# Surrogate-model predictions for materials that may not exist (not calculations)

ML-DFT (r2SCAN) predicts that monoclinic YMnBeGeN4(10-1) surface (P2, #3) has an E_vac − E_VBM of 3.84 eV. ML-DFT (r2SCAN) gives tetragonal Sr2Al2GeO7(110) surface (P-42_1m, #113) an E_vac − E_VBM of 5.44 eV. ML-DFT (r2SCAN) gives trigonal Mg4Ta2O9(0001) surface (P-3c1, #165) an E_vac − E_VBM of 5.67 eV. ML-r2SCAN+rVV10 gives rhombohedral ScKTe2(0001) surface (R-3m, #166) an E_vac − E_VBM of 1.74 eV. ML-DFT (r2SCAN) gives monoclinic Ti2PoO6(11-1) surface (C2, #5) an E_vac − E_VBM of 6.67 eV. ML-DFT (r2SCAN) predicts that the (301) surface plane of tetragonal SiO2 (silicon(IV) oxide) (P4_2/mnm, #136) has an E_vac − E_VBM of 8.20 eV. ML-r2SCAN+U predicts that tetragonal SrMnSi4O10(001) surface (P4/ncc, #130) has an E_vac − E_VBM of 3.66 eV. ML-DFT (r2SCAN) predicts that the (0001) surface of NaAlAs (R-3) has an E_vac − E_VBM of 2.23 eV. ML-DFT (r2SCAN) gives orthorhombic Ba2OSe(010) surface (Pmmn, #59) an E_vac − E_VBM of 3.68 eV. ML-r2SCAN+rVV10 predicts that orthorhombic MnHgSe2(011) surface (Pmma, #51) has an E_vac − E_VBM of 5.40 eV. ML-DFT (r2SCAN) predicts that monoclinic BaAl2TiO6(201) surface (C2/c, #15) has an E_vac − E_VBM of 6.22 eV. ML-DFT (r2SCAN) predicts that orthorhombic KScO2(100) surface (Pna2_1, #33) has an E_vac − E_VBM of 3.86 eV. ML-DFT (r2SCAN) predicts that triclinic CsGaTeBr2(010) surface (P-1, #2) has an E_vac − E_VBM of 5.47 eV. ML-r2SCAN+rVV10 gives orthorhombic TlInSiS4(100) surface (Pnma, #62) an E_vac − E_VBM of 6.04 eV. ML-DFT (r2SCAN) gives triclinic Ca2BeAlO3Se(111) surface (P-1, #2) an E_vac − E_VBM of 3.39 eV. ML-DFT (r2SCAN) predicts that tetragonal Ba3Sb2O6(120) surface (P-4, #81) has an E_vac − E_VBM of 3.98 eV. ML-r2SCAN+rVV10 gives the (010) surface of MgZnSi2P4 (Pc) an E_vac − E_VBM of 5.61 eV. ML-r2SCAN+rVV10 predicts that the (100) surface plane of tetragonal MgSe (magnesium selenide) (P4_2/mnm, #136) has an E_vac − E_VBM of 6.48 eV. ML-DFT (r2SCAN) gives orthorhombic MgAu2S2(110) surface (Pna2_1, #33) an E_vac − E_VBM of 5.88 eV. ML-DFT (r2SCAN) gives the (01-18) surface of Be6InCl3F12 (R-3m) an E_vac − E_VBM of 7.73 eV. ML-r2SCAN+rVV10 predicts that orthorhombic IrAsSe(110) surface (Pmn2_1, #31) has an E_vac − E_VBM of 5.19 eV. ML-DFT (r2SCAN) predicts that the (010) surface of SrCo2B2O7 (Cmcm) has an E_vac − E_VBM of 4.95 eV. ML-DFT (r2SCAN) predicts that monoclinic TmY15O24(131) surface (C2, #5) (remark: 4f levels left out) has an E_vac − E_VBM of 5.34 eV. ML-r2SCAN+rVV10 gives monoclinic TlAgRe2O8(110) surface (C2/m, #12) an E_vac − E_VBM of 6.97 eV.